Estimates, from a fitted model

For each compound: ML-estimated elastic constant C12 [GPa]; ML-estimated point of fusion [K]
Zr0.55V0.45, 90 1503
Ca0.12Mn2.43Al1.18Ga0.8Fe0.47Si3O12, 110 1601
AgBiCl6Rb2, 21 760
Zr0.4Ta0.6C0.94 (Fm-3m, #225), 140 3822
Al2Fe3Ge3O12, 120 1689
Al5CeCo, 42 1567
CaMg(GeO3)2, 72 1675
AlNiV11, 130 1652
Ba6Co, 5.9 743
Li0.25Cs1.75AgBiCl6, 21 777
F15Na4Sb3Zn, 21 678
LaVS4, 33 1398
Ba0.2FeCu0.8O2, 100 1459
Tl0.25In0.75, 34 451
Tl0.98Mg0.02, 34 523
Ti0.18V0.82, 120 1804
Ag2InMn, 78 1083
Nb0.85Mo0.15, 140 2428
As0.1S0.9 (Fm-3m, #225), 5.6 414
IrC, 180 1905
FeN0.893O0.047, 130 1619
KRbBr2, 6.0 922
F2, 3.6 78.0
Zn0.74Fe0.171Ga0.009Mg0.08Al2O4, 170 2016
Nb0.174Hf0.696Rh2, 170 2160
BiCl11Cs2KSb, 9 696
Pt2S3 (P-3m1, #164), 74 1293
Ga6Ho2Pt3, 80 1502
Sb6.56Te0.44Mo3, 74 1473
La1.97NiBi0.03O4.13, 100 2128
LaO2, 110 2513
ClPd, 34 723